Surrogate-model predictions

[surrogate r2SCAN+rVV10] P63/mmc Sr(0001) on Fm-3m TiC(100): work of interfacial separation = 1.6 J m⁻²
[surrogate r2SCAN+rVV10] tetragonal PdS (100) on top of cubic TiPtSn (110): work of interfacial separation = 2.5 J m⁻²
[surrogate r2SCAN+rVV10] hexagonal Co (101̄0) on top of hexagonal La (0001): work of interfacial separation = 3.5 J m⁻²
[surrogate r2SCAN+rVV10] monoclinic TaSe₃ (001) on top of cubic Co₂MnSi (111): work of interfacial separation = 2.2 J m⁻²
[surrogate r2SCAN+rVV10] tetragonal Zr₂Ni (101) on top of cubic AuZn (100): work of interfacial separation = 3.6 J m⁻²
[surrogate r2SCAN+rVV10] tetragonal Ti₅Si₄ (001) on top of cubic LaSb (100): work of interfacial separation = 1.8 J m⁻²
[surrogate r2SCAN+rVV10] cubic perovskite KMgH₃ (100) on top of t-ZrO₂ (001): work of interfacial separation = 0.4 J m⁻²
[surrogate r2SCAN+rVV10] tetragonal NbPd₃ (001) on top of hexagonal LaGa₂ (101̄2): work of interfacial separation = 2.8 J m⁻²
[surrogate r2SCAN+rVV10] cubic FeNi₃ (100) on top of marcasite-type NiSb₂ (110): work of interfacial separation = 3.2 J m⁻²
[surrogate r2SCAN+rVV10] R-3m B6P(01-12) on P63mc InN(10-10): work of interfacial separation = 2.9 J m⁻²
[surrogate r2SCAN+rVV10] tetragonal YSi₂ (001) on top of hexagonal Ho (101̄0): work of interfacial separation = 3 J m⁻²
[surrogate r2SCAN+rVV10] pyroxene-type BiGaO₃ (100) on top of rhombohedral Ga₂O₃ (101̄1): work of interfacial separation = 1.9 J m⁻²